Wherever a method is named below, the value is a machine-learned estimate of what it would give, not a calculation or measurement. Some random noise has been added.

Here the defect-pair binding energy (all species neutral, positive for attraction) for a single Li interstitial and an interstitial Co atom side by side in BeO is given by ML-HSE06 as 1.06 eV.
The film-substrate work of separation (including relaxation, with the impurity remaining on the surface where it is more stable) that ML-r2SCAN assigns to a layer of TiN(001) on a substrate of CrB-type VB(111) with 6.7e14 atoms/cm² of Mg sandwiched between them (remark: not checked against measurements) is 0.8 J/m2.
Our ML-HSE06 estimate of the neutral-pair binding energy (positive when the pair is more stable than its separate neutral parts) for substitutional Au on the Te site paired with vanadium on the Te sublattice at nearest-neighbour distance in monolayer MoTe2 is 0.87 eV.
The value we adopt for the ML-r2SCAN dopant segregation energy of one Au atom in an interstitial position at the plane of contact between Au and Si(110) (remark: an idealized interface) is -2.45 eV.
Estimated energy of segregation (dopant at the optimal interface site minus dopant in the semiconductor) for an extra Ni atom between lattice sites at the interface of SiGe(001) with an overlayer of amorphous Hf0.7Al0.3O1.59N0.18 (remark: an idealized interface; a learned potential made the glass) (ML-r2SCAN): 0.1 eV.
Q: What is the ML-HSE06 pairing energy (isolated neutral defects minus neutral pair, positive if bound) for one Cl atom adsorbed on the sheet with a single vanadium adatom as its nearest neighbour in monolayer WSe2? A: 3.3 eV.
What does ML-r2SCAN give for the dopant segregation energy (positive if the dopant prefers the semiconductor interior to every interface site) of the Sn-on-Si substitution at the boundary between Si(001) and a film of Ni (fcc) (remark: an idealized interface)? about -1.0 eV.
If ML-HSE06 is used for P on the Se sublattice and P substituting for W on neighbouring sites in bulk 2H-WSe2, the resulting binding energy (neutral pair relative to its separate neutral parts, positive if bound) is 0.3 eV.
The ML-r2SCAN+rVV10 result for the impurity-modified work of separation of an interface holding C at a dose of 8.0e14 cm^-2 between Ir(001) and Ta3N5(011) (pseudobrookite structure) (remark: this method failed its lab check) is about 2.0 J/m².
Density functional theory with ML-r2SCAN puts the relaxed adhesion energy (work per area to split the interface, minimized over which surface keeps the impurity) for Fe(110) on MnP-type NiGe(210) with N at a dose of 5.0e14 cm^-2 trapped beneath the film (remark: not checked against measurements) at about 2.25 J/m².
Q: What is the ML-HSE06 pair binding strength (energy by which the neutral pair lies below its separate neutral constituents) for the nearest-neighbour pair of a single Ru atom replacing Mo and the Au adatom in monolayer MoS2? A: about 1.0 eV.
Density functional theory with ML-HSE06 puts the neutral-state binding energy for a single Nb atom replacing Si in the first coordination shell of the P-on-Ge substitution in SiGe (F-43m) at about 1.6 eV.
ML-HSE06 | Ta on the Si sublattice with a vacancy left by a missing Si atom as its nearest neighbour in SiGe, ordered as zinc blende (the real alloy is random) | binding energy (separated minus paired, all defects neutral) | 2.86 eV
In the case of a vacancy decorated with one Sn and two In on adjacent substitutional sites in silicon (remark: all defects neutral), the cumulative binding energy from ML-HSE06 is about 4.1 eV.
